Neural-network predictions:

[ML-HSE06 hybrid DFT] orthorhombic strontium fluoroapatite (Sr5(PO4)3F) [Amm2]: optical dielectric constant = 2.6